Calculated results with some random noise added

wurtzite AlN [P63mc], C_N–H_i
functional: approximate HSE06 hybrid DFT
remark: C_N–H_i(+4) may not be converged
binding energy (positive if they attract) (C_N(+3) + H_i(+1) → C_N–H_i(+4)): 0.5 eV

anatase TiO2, vanadium diffusing interstitially, charge state +5
functional: approximate HSE06 hybrid DFT
migration barrier (in all three dimensions): 2.1 eV

monoclinic HfO2 [P21/c], Si on Hf's site next to interstitial N
functional: approximate HSE06 hybrid DFT
remark: N_i can rearrange into a lower defect
binding energy (positive if they attract) (Si_Hf(0) + N_i(+3) → Si_Hf–N_i(+3)): 2.27 eV

HfZrO4 [Pc], W on Hf's site next to Y on Zr's site, an ordered alloy
functional: approximate HSE06 hybrid DFT
transition level above valence band (-1/-2): 5.04 eV

zircon-type ZrSiO4, O-vacancy-assisted migration of O-site C, charge state -2
functional: approximate r2SCAN meta-GGA
migration barrier (in all three dimensions): 3.58 eV

La2O3 [P-3m1], Ti migration by the interstitial mechanism, hexagonal, charge +2, unpaired electrons: 2
functional: approximate HSE06 hybrid DFT
remark: The lowest form's or the saddle's largest moves, in the smaller cell and then in HSE06, add up to over 0.8 Å, so HSE06's value is less sure
migration barrier (within the (0 0 1) plane): 1.35 eV

4H-SiC, Be_Si–Cl_C
functional: approximate HSE06 hybrid DFT
transition level above valence band (+1/0): 2.2 eV

diamond-cubic Ge, N_Ge–V_Ge
functional: approximate HSE06 hybrid DFT
transition level above valence band (-1/-2): 0.56 eV

periclase (MgO), Ga_Mg–N_O
functional: approximate HSE06 hybrid DFT
remark: Ga_Mg–N_O(+4) may not be converged; N_O(+4) may not be converged
binding energy (positive if they attract) (Fermi level at the valence band's top): -0.82 eV

2H-WSe2 [P63/mmc], Mo on W's site next to P on Se's site
functional: approximate HSE06 hybrid DFT
binding energy (positive if they attract) (between neutral defects): 0.17 eV

wurtzite GaN [P63mc], Ca on Ga's site next to Fe on Ga's site
functional: approximate HSE06 hybrid DFT
transition level above valence band (0/-1): 0.54 eV

wurtzite ZnO, Mg_Zn–N_O
functional: approximate HSE06 hybrid DFT
binding energy (positive if they attract) (between neutral defects): -0.2 eV

alpha-Al2O3 [R-3c], C on Al's site next to N on O's site
functional: approximate HSE06 hybrid DFT
binding energy (positive if they attract) (C_Al(-1) + N_O(-1) → C_Al–N_O(-2)): 1.92 eV

CuAu-I ordered InGaAs2 [P-4m2], Si_In–H_i, atomically ordered alloy
functional: approximate HSE06 hybrid DFT
binding energy (positive if they attract) (between neutral defects): 0.37 eV

monoclinic ZrO2, Mg_Zr–Nb_Zr
functional: approximate HSE06 hybrid DFT
remark: the host may rearrange around Mg_Zr–Nb_Zr(+1)
binding energy (positive if they attract) (Mg_Zr(0) + Nb_Zr(+1) → Mg_Zr–Nb_Zr(+1)): 0.04 eV

zinc-blende SiGe, P_Si–V_Si, atomically ordered alloy
functional: approximate HSE06 hybrid DFT
remark: P_Si–v_Si(+1) can rearrange into a lower defect; P_Si–v_Si can rearrange into a lower defect
transition level above valence band (+1/0): 0.17 eV